These calculated values have been blurred a little, so none is exact.

Q: What is the approximate PBE0 double acceptor level (1-/2-) above Ev for the F–La complex (F_O–La_Hf) in HfZrO4 (Pc, ordered alloy)? A: 5.27 eV.
Approximate r2SCAN (VASP, relaxed, k points: 3) | wide sample 9 of the Si/amorphous Ti0.50Si0.50 junction with Si replaced by Se at site 8 of the film (coordination shell of 5 Ti and 3 Si) | electron injection barrier shift | 0.0 eV
The table lists the approximate hybrid DFT (HSE06) acceptor level (0/1-) below Ec for C on the N site (C_N) in c-BN as about 4.73 eV.
The table lists the approximate r2SCAN+rVV10 interface separation energy for monoclinic Nb2Se3(10-1) on rhombohedral Bi2Se3(0001) (remark: this method failed a lab check: work of separation) as about 0.9 J/m^2.
The approximate HSE06 + SOC data give the barrier height for holes going from Al0.3125Ga0.6875N to Al0.875Ga0.125N for the junction between Ga0.6875Al0.3125N and Ga0.125Al0.875N on a (0001) GaN substrate (remark: this method failed a lab check: barrier for holes) as 0.37 eV.
System: the Sn–Sn complex (Sn_Ge–Sn_Ge) in zinc-blende SiGe (ordered alloy) (remark: Sn_Ge–Sn_Ge(0) can rearrange into a lower defect; Sn_Ge(0) can rearrange into a lower defect); functional: approximate hybrid DFT (HSE06); complex binding energy (energy released on pairing) for (Sn_Ge-Sn_Ge)⁰ formed from Sn_Ge⁰ + Sn_Ge⁰: 0.11 eV.
